Predictions of a model fitted to DFT for real and hypothetical materials:

Calculations on the interface between a-P0.8In0.2O2.3 and SiGe3 with ML-r2SCAN with hybrid band edges (remark: a learned potential made the glass; this method failed a lab check) yield an electron barrier of 3.19 eV.
Calculations on amorphous Al1O1.29N0.14 on monolayer MoTe2 with ML-r2SCAN with hybrid band edges (remark: a learned potential made the glass; this method failed a lab check) yield an electron barrier of 1.39 eV.
Calculations on the interface between a-BO0.33N0.78 and MoS2 monolayer with ML-r2SCAN with hybrid band edges (remark: a learned potential made the glass; this method failed a lab check) yield an electron barrier of 2.73 eV.
With ML-r2SCAN with hybrid band edges, we obtain for the interface between a-Si0.8Al0.2N1.27 and MoSe2 monolayer (remark: a learned potential made the glass; this method failed a lab check) an electron barrier of 1.42 eV.